Neither calculated nor measured, every value below is a machine-learned model's estimate of what the named method would find. Some random noise has been added.

System: a film of Ba (110) on B-terminated VB2 (0001) with 9.0e14 atoms/cm² of carbon at the interface (remark: not checked against measurements); functional: ML-predicted r²SCAN; interfacial work of separation (both surfaces relaxed, impurity retained by the one that binds it more strongly): 1.5 J/m².
For the association energy (neutral defects, positive if bound) of the cobalt-bromine pair (Co_{i}–Br_{Ge}) in zinc-blende Si0.5Ge0.5 (alloy in an ordered configuration), ML-predicted HSE yields about 1.6 eV.
Turning to W (110) on quartz-structured SiO2 (0001) with sulfur at 0.55 monolayer coverage between them (remark: not checked against measurements), the ML-predicted r²SCAN impurity-modified work of separation amounts to 0.0 J/m².
For the Pt (111)/ZnO (11-20) interface with 9.2 atoms/nm² of silicon (remark: not checked against measurements), the ML-predicted r²SCAN relaxed separation energy per unit area is 1.9 J/m².
Q: What is the ML-predicted HSE interstitial-to-cluster binding energy for an interstitial niobium atom held at a single SeV defect in germanium (remark: all defects neutral)? A: 2.39 eV.
The predicted segregation energy (dopant energy at the best interface site minus that inside the semiconductor) for the N_i defect placed at the a-HfTiO4-on-Si (001) interface (remark: an idealized interface; a learned potential made the glass), using ML-predicted r²SCAN, is -0.71 eV.
Note that the ML-predicted r²SCAN interface segregation energy (referenced to the dopant inside the semiconductor, negative if the best interface site attracts it) for an interstitial manganese atom at an interface site in the TiB/Si (110) stack (remark: an idealized interface) is -2.11 eV.
We consider the defect in Si (elemental silicon) made by adding a single tungsten interstitial to a vacant site bordered by one Sb in substitutional positions, for which the ML-predicted HSE interstitial trapping energy (energy before capture minus energy after, neutral charge states throughout) is 2.7 eV.
